1. scandium copper germanide ScCu₄Ge in F4̄3m, cubic: ML-r²SCAN D(E_F) 0.61 per eV per atom
2. Mg₅Sc₁₂Zn₅Ni₂Pt₉ in Amm2, orthorhombic: ML-r²SCAN D(E_F) 0.64 per eV per atom
3. Zr2Hf2Co3 in R-3m: ML-r²SCAN D(E_F) 0.54 per eV per atom
4. Sc2Pt2Si3 in Cmcm: ML-r²SCAN D(E_F) 0.37 per eV per atom
5. La-Ru-Zn compound La₄Ru₂Zn in R3̄m, rhombohedral: ML-r²SCAN D(E_F) 0.64 per eV per atom
6. Ta-Nb-Zn compound TaNbZn in P4/nmm, tetragonal: ML-r²SCAN D(E_F) 0.8 per eV per atom
7. Ba-Zr-Cu-Ni compound Ba₃ZrCu₃Ni₆ in P1, triclinic: ML-r²SCAN D(E_F) 0.60 per eV per atom
8. Au₄Sn₂AsSb in I4/mmm, tetragonal: ML-r²SCAN D(E_F) 0.42 per eV per atom
9. Ba-Pt-Zn compound BaPt₄Zn in F4̄3m, cubic: ML-r²SCAN D(E_F) 0.50 per eV per atom
10. Ti₁₂NiP₃CN₄ in P2₁/m, monoclinic: ML-r²SCAN D(E_F) 0.52 per eV per atom
11. Sr-Y-Al compound SrYAl in P6₃/mmc, hexagonal: ML-r²SCAN D(E_F) 0.19 per eV per atom
12. scandium cobalt telluride ScCo₅Te₁₂ in C2/m, monoclinic: ML-r2SCAN+rVV10 D(E_F) 0.47 per eV per atom
13. yttrium manganese germanide YMnGe in P4/nmm, tetragonal: ML-r²SCAN D(E_F) 0.26 per eV per atom
14. Ta-Zn-Cu-Ni compound Ta₂Zn₄CuNi in P4mm, tetragonal: ML-r²SCAN D(E_F) 0.43 per eV per atom
15. lanthanum palladium germanide LaPd₆Ge₄ in P6̄m2, hexagonal: ML-r²SCAN D(E_F) 0.43 per eV per atom
16. GeIr₅ in Cmmm, orthorhombic: ML-r²SCAN D(E_F) 0.71 per eV per atom